Neural-network predictions for materials that may not exist

[ML-DFT (r2SCAN)] TiCuS2 (space group P4/mmm), (111) surface: work function = 4.59 eV